Surrogate-model predictions

We ran surrogate r2SCAN+rVV10 on trigonal Si3N4(10-10) on CaHCl(001) and found that its work of separation is 0.5 J/m².
We ran surrogate r2SCAN+rVV10 on Pd(001) on Zr-ended CaZrO3(010) (orthorhombic perovskite structure) (remark: this method failed a lab check: a work of adhesion's change between two substrates) and found that its work of separation is 1.6 J/m².
When Ru(0001) on V5Si3(101) is calculated with surrogate r2SCAN+rVV10, the work of separation is 5.4 J/m².
We ran surrogate r2SCAN+rVV10 on CoB(110) on cubic La2O3(110) (remark: this method failed a lab check: work of separation) and found that its work of separation is 2.1 J/m².
We ran surrogate r2SCAN+rVV10 on Hf2Te(001) on Hf5Si3(10-10) and found that its work of separation is 2.5 J/m².
When Fm-3m Fe3Si(111) on F-43m InP(111)B is calculated with surrogate r2SCAN+rVV10 (remark: this method failed a lab check: work of separation), the work of separation is 3.1 J/m².
When YF3(010) on RbDyO2(10-14) is calculated with surrogate r2SCAN+rVV10, the work of separation is 0.7 J/m².
When HfB12(100) on NaTlO2(10-14) is calculated with surrogate r2SCAN+rVV10 (remark: this method failed a lab check: work of separation), the work of separation is 1.5 J/m².
When Hf5Ge3(10-10) on BeSiN2(010) is calculated with surrogate r2SCAN+rVV10 (remark: this method failed a lab check: work of separation), the work of separation is 2.8 J/m².
When Nb2GaC(10-10) on Nb3B4(001) is calculated with surrogate r2SCAN+rVV10, the work of separation is 4.2 J/m².
When LaZn(110) on ZrRu(100) is calculated with surrogate r2SCAN+rVV10, the work of separation is 4 J/m².
We ran surrogate r2SCAN+rVV10 on BaCu2S2(001) on RuGa2(001) and found that its work of separation is 2.1 J/m².